interface of GaAsSb (Sb fraction 0.625) with ZnSe (substrate: Ge(110)) | ML-HSE06 with spin–orbit coupling (remark: this method failed a lab check) | electron barrier from the first layer into the second: 0.08 eV
IrO2(110) contact to monolayer phosphorene | ML-r2SCAN+rVV10 with HSE06 band edges (remark: this method failed a lab check) | electron barrier: 0.30 eV
Ir [Fm-3m], dilute W solute | ML-r2SCAN | heat of solution from its element: -1.21 eV
InWN2 [P63/mmc] | ML-r2SCAN+rVV10 | formation energy: -0.26 eV/atom
Pb2GaTaO6 [R3] | ML-HSE06 | estimated band gap: 4.04 eV
kesterite Cu2BeSnSe4, interstitial Ni | an ML model of the study of a defect (r2SCAN, against HSE06's band edges) (remark: further charges may be stable) | defect's formation energy in mid-gap, under the growth that favours it: 1.65 eV
melt-quenched amorphous Si–Hf–Zr–O (14.3 at.% Si, 13.7 at.% Hf, 5.3 at.% Zr and 66.7 at.% O) | ML-r2SCAN with HSE06's shift (remark: a learned potential made the glass; this method failed a lab check) | estimated Tauc gap: 5.68 eV
RuGa3 [I4/mmm], (211)-oriented surface | ML-r2SCAN | work function: 4.40 eV
TaBr2F2 [Immm] | ML-r2SCAN+rVV10 | hole mass: 7.9 m_e
amorphous Mg50Sb33Al17 oxide | ML-r2SCAN (remark: a learned potential made the glass) | formation energy: -2.53 eV/atom
In(101) [I4/mmm] on top of ZnGa2O4(111) [Fd-3m] | ML-r2SCAN+rVV10 with HSE06 band edges (remark: this method failed a lab check) | electron barrier: 0.78 eV
BaCaSnO4 [P2_1/m] | ML-r2SCAN | formation energy: -2.54 eV/atom
YN(100) [Fm-3m]/SrCrO4(100) [I4_1/amd] heterojunction | ML-r2SCAN+rVV10 with HSE06 band edges | valence offset (film less substrate): 3.21 eV
a-FeCoTiB (atomic ratio Fe:Co:Ti:B = 65:11:7:17) | ML-r2SCAN (remark: a learned potential made the glass) | formation energy: 0.00 eV/atom
La4Th3In3FeAu4 [Amm2] | ML-r2SCAN | bulk modulus: 72 GPa
RbMoF6 [R-3m] | ML-r2SCAN | mean electron effective mass: 16.9 m_e